Surrogate-model predictions

At the ML-HSE06 level, a C_{O}-La_{Al} pair in θ-alumina shows a binding energy ((C_{O}-La_{Al})′′ formed from C_{O}′′ + La_{Al}×, > 0 is attractive) of 0.4 eV.
At the surrogate HSE06 level, an As_{N}-C_{B} pair in cubic boron nitride shows a binding energy ((As_{N}-C_{B})• formed from As_{N}× + C_{B}•, > 0 is attractive) of 0.75 eV.
According to ML-estimated HSE06, a vacancy of Si next to interstitial Mn in Si2N2O (space group Cmc21) has a binding energy (neutral pair from neutral constituents, > 0 is attractive) of 6.3 eV.
At the estimated HSE06 level, P on La's site next to Si on Al's site in rhombohedral LaAlO3 (space group R-3c) shows a binding energy ((P_{La}-Si_{Al})′′ formed from P_{La}′′′ + Si_{Al}•, > 0 is attractive) of 0.6 eV.
According to ML-predicted HSE06, a Si_{In}-Sr_{In} pair in ZB indium phosphide has a binding energy ((Si_{In}-Sr_{In})× formed from Si_{In}• + Sr_{In}′, > 0 is attractive) of 0.51 eV.
At the estimated HSE06 level, a S_{Si}-Be_{i} pair in c-silicon shows a binding energy ((S_{Si}-Be_{i})• formed from S_{Si}• + Be_{i}×, > 0 is attractive) of 1.04 eV.
At the ML-HSE06 level, a P_{Ca}-H_{i} pair in alpha-calcium fluoride shows a binding energy ((P_{Ca}-H_{i})•••• formed from P_{Ca}••• + H_{i}•, > 0 is attractive) of -0.34 eV.
At the ML-predicted HSE06 level, a Sb_{Mg}-Cu_{i} pair in rock-salt magnesium oxide shows a binding energy (p-type limit, EF = Ev, > 0 is attractive) of -3.86 eV.
According to ML-estimated HSE06, interstitial Cu next to interstitial Na in monoclinic HfO2 (space group P21/c) has a binding energy (neutral pair from neutral constituents, > 0 is attractive) of 1.43 eV.
At the surrogate HSE06 level, Cl on Te's site next to Ni on Cd's site in zinc-blende CdTe (space group F-43m) shows a binding energy ((Cl_{Te}-Ni_{Cd})• formed from Cl_{Te}• + Ni_{Cd}×, > 0 is attractive) of 0.08 eV.
At the ML-predicted HSE06 level, a F_{Se}-H_{i} pair in zinc-blende ZnSe (space group F-43m) shows a binding energy ((F_{Se}-H_{i})× formed from F_{Se}• + H_{i}′, > 0 is attractive) of 1.65 eV.
At the ML-estimated HSE06 level, a Cd_{Ga}-Te_{N} pair in wurtzite gallium nitride (space group P6_3mc) shows a binding energy ((Cd_{Ga}-Te_{N})• formed from Cd_{Ga}× + Te_{N}•, > 0 is attractive) of 1.13 eV.
At the ML-predicted HSE06 level, an Y_{Al}-Mn_{i} pair in wurtzite aluminum nitride (space group P6_3mc) shows a binding energy ((Y_{Al}-Mn_{i})•••• formed from Y_{Al}× + Mn_{i}••••, > 0 is attractive) of 0.2 eV.
At the surrogate HSE06 level, a Ca_{Ga}-Li_{Ga} pair in zinc-blende gallium arsenide (space group F-43m) shows a binding energy ((Ca_{Ga}-Li_{Ga})′′ formed from Ca_{Ga}′ + Li_{Ga}′, > 0 is attractive) of -0.04 eV.
At the ML-predicted HSE06 level, a C_{O}-In_{Ce} pair in ceria (CeO2) (space group Fm-3m) shows a binding energy ((C_{O}-In_{Ce})′′′ formed from C_{O}′′ + In_{Ce}′, > 0 is attractive) of 0.44 eV.
According to estimated HSE06, a Mg_{Ga}-Cr_{i} pair in beta-gallium oxide (space group C2/m) has a binding energy ((Mg_{Ga}-Cr_{i})•• formed from Mg_{Ga}′ + Cr_{i}•••, > 0 is attractive) of 1.6 eV.